All results below come from a machine-learned surrogate that estimates what the named method would give; none is a calculation or measurement. Some random noise has been added.

Modelling a complex of Nb at a site normally held by Ga and Pd at a site normally held by Ga at nearest-neighbour separation in GaAs (F-43m) with estimated HSE06, one finds that the defect-pair binding energy (all species neutral, positive for attraction) is 1.34 eV.
What does estimated HSE06 give for the complex binding energy (sum of the two neutral formation energies minus that of the neutral pair) of monolayer MoSe2 with the Bi-on-Se substitution sitting right next to the Ta adatom? 0.4 eV.
For a system consisting of Ti at a site normally held by Te and a vacancy left by a missing Mo atom side by side in monolayer MoTe2, the estimated HSE06 pair dissociation energy (energy needed to split the neutral pair into isolated neutral defects) is 3.25 eV.
Next is substitutional Sr on the Si site immediately neighbouring the Hf interstitial in SiC (P63mc), where estimated HSE06 puts the pair stabilization energy (energy saved by combining two neutral defects into a neutral complex) at about 4.18 eV.
Next is S at a site normally held by O and Mn on the Cu sublattice side by side in cuprite Cu2O (remark: all defects neutral), where estimated HSE06 puts the defect-pair binding energy at 0.4 eV.
Applied to a single Co atom replacing Zr next to Pt at an interstitial site in monoclinic ZrO2 (remark: all defects neutral), estimated HSE06 gives the pairwise binding energy as about 4.9 eV.
Within the estimated HSE06 approximation, the neutral complex binding energy for one Hf atom in place of a host Ga atom with the Mo interstitial as its nearest neighbour in zinc-blende GaSb takes the value about 1.0 eV.
Estimated HSE06 predicts the binding energy for the Bi-on-As substitution and the N_As substitutional defect in adjacent positions in the AlAs (F-43m) lattice (remark: all defects neutral) to be 0.7 eV.
Estimated pair binding energy (neutral charge states, negative if unbound) for Y2O3 (Ia-3) containing one C atom in place of a host O atom and C substituting for O as nearest neighbours (estimated HSE06): 5.1 eV.
The estimated HSE06 neutral binding energy (referenced to the two isolated neutral defects, positive if pairing is favoured) for a complex of substitutional Cl on the N site and a single Pd atom replacing Al at nearest-neighbour separation in AlN (P63mc) is 2.7 eV.
The estimated HSE06 data give the defect binding energy (pair and separate parts all uncharged, positive means bound) for ZnO (P63mc) containing Si at a site normally held by O and a single Mo atom replacing Zn as nearest neighbours as 2.75 eV.
For rutile GeO2 containing the Cl_i defect and a single Bi atom replacing O as nearest neighbours (remark: all defects neutral), we find the estimated HSE06 defect-pair binding energy to be 2.1 eV.
Based on estimated HSE06, the pair binding strength (energy by which the neutral pair lies below its separate neutral constituents) for an extra B atom between lattice sites next to C substituting for Zn in ZnTe is estimated at about 3.9 eV.
Note that the estimated HSE06 defect-defect binding energy for Pd occupying one Si site next to Sb at a site normally held by Si in SiO2 (remark: all defects neutral) is 6.4 eV.
Going by estimated HSE06, the defect-defect binding energy for a complex of W at an interstitial site and P on the Ga sublattice at nearest-neighbour separation in β-Ga2O3 (remark: all defects neutral) should be 0.4 eV.
Checked the estimated HSE06 defect-defect binding energy for the 1NN complex of an interstitial Sc atom with P on the O sublattice in InGaZnO4 (remark: all defects neutral) and got 2.35 eV.
The predicted defect binding energy (pair and separate parts all uncharged, positive means bound) for the Hf interstitial adjacent to Se occupying one P site in GaP, using estimated HSE06, is 0.1 eV.
Question: For the Cl interstitial with Te at a site normally held by O as its nearest neighbour in rutile SnO2, what is the pair stabilization energy (energy saved by combining two neutral defects into a neutral complex) in estimated HSE06? Answer: about 2.6 eV.
